According to ML-r2SCAN+rVV10, Rb2PbIBrCl2 [I4mm, tetragonal] has a hole mass (in the ab plane) of 0.4 m_e.
According to ML-r2SCAN+rVV10, Mg2HgSrSe4 [P3m1, trigonal] has a hole mass (in the ab plane) of 0.7 m_e.
At the ML-r2SCAN level, BaAgZr2F11 [I4_1/a, tetragonal] shows a hole mass (in the ab plane) of 38 m_e.
At the ML-r2SCAN level, K3LaAs2O6 [P-3m1, trigonal] shows a hole mass (in the ab plane) of 2.5 m_e.
At the ML-r2SCAN+U+rVV10 level, KPbCeCl6 [P-31c, trigonal] shows a hole mass (in the ab plane) of 48 m_e.
According to ML-r2SCAN+rVV10, (NH4)2TiF6 [P-3m1, trigonal] has a hole mass (in the ab plane) of 15 m_e.
According to ML-r2SCAN, AgLaTiO4 [P4/nmm] has a hole mass (in the ab plane) of 1.8 m_e.
According to ML-r2SCAN, KInH4 [I4_1/a, tetragonal] has a hole mass (in the ab plane) of 2.3 m_e.
At the ML-r2SCAN level, Mg3CuBi3W4O22 [R-3, rhombohedral] shows a hole mass (in the ab plane) of 8 m_e.
According to ML-r2SCAN, Li3Y3SiS8 [R-3m, rhombohedral] has a hole mass (in the ab plane) of 1.1 m_e.
At the ML-r2SCAN+rVV10 level, Mg2Ga2Te5 [P-3m1, trigonal] shows a hole mass (in the ab plane) of 0.7 m_e.
At the ML-r2SCAN+rVV10 level, Cs2ReBrI5 [I4mm] shows a hole mass (in the ab plane) of 1.3 m_e.
According to ML-r2SCAN+rVV10, KNa2AsBr6 [R-3, rhombohedral] has a hole mass (in the ab plane) of 7 m_e.
According to ML-r2SCAN, CaTaAsO6 [P312] has a hole mass (in the ab plane) of 7 m_e.
At the ML-r2SCAN+rVV10 level, MnAl2CdGa2Se4S4 [P-4, tetragonal] shows a hole mass (in the ab plane) of 4 m_e.
According to ML-r2SCAN, CuHg2GaS4 [I-42m, tetragonal] has a hole mass (in the ab plane) of 1.0 m_e.
According to ML-r2SCAN, CaLi2GeSe4 [I-42m, tetragonal] has a hole mass (in the ab plane) of 0.8 m_e.
According to ML-r2SCAN, K3Al2H9 [P63/mmc] has a hole mass (in the ab plane) of 2.0 m_e.
According to ML-r2SCAN, Na3As4 [R-3c, rhombohedral] has a hole mass (in the ab plane) of 1.6 m_e.
According to ML-r2SCAN, Ca2TiSnO6 [R3] has a hole mass (in the ab plane) of 4 m_e.
According to ML-r2SCAN, BaCaCu4V4O16 [I-42d] has a hole mass (in the ab plane) of 21 m_e.
At the ML-r2SCAN+rVV10 level, SrMg3Se4 [P63/mmc] shows a hole mass (in the ab plane) of 1.1 m_e.
According to ML-r2SCAN, NaLiZnSe2 [I-4m2, tetragonal] has a hole mass (in the ab plane) of 1.1 m_e.
At the ML-r2SCAN level, RbK2PaF8 [I-4m2, tetragonal] shows a hole mass (in the ab plane) of 13 m_e.